Source of all values: a machine-learned model estimating the named method's output, not calculations or measurements. Some random noise has been added.

Q: What is the surrogate r2SCAN+rVV10 relaxed separation energy per unit area for Sr-ended SrHfO3(101) (orthorhombic perovskite structure) covered first with 0.86 ML of Cr and then with Rh(111) (remark: this method failed a lab check: a work of adhesion's change between two substrates)? A: 1.6 J/m2.
For a system consisting of Sn(100) in contact with TaN(001) (rock salt structure) across an interface containing B at 8.3 atoms per nm² (remark: not checked against measurements), the surrogate r2SCAN relaxed separation work (lower of the values for leaving the impurity on the film or on the substrate) is 1.1 J/m2.
The relaxed work of separation (impurity left on the energetically preferred surface) obtained with surrogate r2SCAN+rVV10 for the Pt3Sn(111)/rutile-type MgF2(101) interface after the addition of an amount of Cl equivalent to 0.56 ML (remark: this method failed a lab check: a work of adhesion's change between two substrates) is 0.4 J/m2.
We report the surrogate r2SCAN+rVV10 relaxed work of separation for the TiN(001)/TaN(001) (rock salt structure) junction incorporating 7.8e14 atoms/cm² of Si (remark: this method has passed no lab check, and failed one on pairs that react) as 2.1 J/m².
Turning to an overlayer of Pb(111) on Hf-ended aluminium diboride-type HfB2(0001) with an amount of C equivalent to 1.43 ML at the buried interface (remark: not checked against measurements), the surrogate r2SCAN relaxed separation work amounts to 0.8 J/m².
Going by surrogate r2SCAN, the interfacial work of separation (both surfaces relaxed, impurity retained by the one that binds it more strongly) for the Co(0001)-on-TiC(110) (rock salt structure) interface carrying H at a dose of 1.4e15 cm^-2 (remark: not checked against measurements) should be 3.30 J/m2.
With exchange and correlation described by surrogate r2SCAN, the work of adhesion (energy per area to part the interface into relaxed surfaces, leaving the impurity where the energy is lower) for TaN-ended tungsten carbide-type TaN(10-11) covered first with 11.1 atoms/nm² of O and then with W(110) (remark: not checked against measurements) is about 1.6 J/m².
Estimated interfacial work of separation for a film of CuZn(110) on rock salt-type TaN(001) with 2/3 ML of Al at the interface (remark: not checked against measurements) (surrogate r2SCAN): about 1.8 J/m².
The table lists the surrogate r2SCAN work of separation for Ag(111)/X1 oxyorthosilicate-type La2SiO5(-101) with 9.0 Ti atoms per square nanometre between film and substrate (remark: not checked against measurements) as 1.40 J/m².
Surrogate r2SCAN+rVV10 interfacial work of separation (both surfaces relaxed, impurity retained by the one that binds it more strongly) for a film of Os(0001) on HfO2(101) (tetragonal zirconia structure) with 13.4 atoms/nm² of S at the interface (remark: this method failed a lab check: a work of adhesion's change between two substrates): 0.4 J/m2.
